Machine-learning estimates, not calculations

* alpha-quartz silicon(IV) oxide in P3221, phosphorus at the oxygen position paired with sodium at the silicon position: estimated HSE06 (remark: shallow levels aren't counted) transition level below conduction band (+2/+1) 5.64 eV
* zinc-blende GaAs in F-43m, Al on Ga's site next to C on Ga's site: ML-estimated HSE06 binding energy (positive if they attract) (Al_Ga(0) + C_Ga(-1) → Al_Ga–C_Ga(-1)) 0.11 eV
* SiC in F-43m, Sn migration by the vacancy mechanism, 3C, on C's site, paired with a vacancy of C, charge -2: surrogate r2SCAN migration barrier 5.08 eV
* zinc monoselenide (ZnSe), selenium-site vacancy paired with gallium at the zinc position: ML-estimated HSE06 binding energy (positive if they attract) (Ga_Zn(+1) + v_Se(+2) → Ga_Zn–v_Se(+3)) -0.76 eV
* gallium monophosphide (GaP), Mo_i migration, 3+ charge state: ML-predicted r2SCAN migration barrier 1.72 eV
* rutile titanium(IV) oxide in P42/mnm, beryllium interstitial paired with manganese at the titanium position: ML-predicted HSE06 binding energy (positive if they attract) (Fermi level at mid-gap) 0.26 eV
* SrTiO3 in I4/mcm, I migration by the interstitial mechanism, tetragonal, charge -1: ML-predicted r2SCAN migration barrier 1.5 eV
* zinc telluride (ZnTe), Ta_i migration, neutral charge state: estimated r2SCAN migration barrier 1.39 eV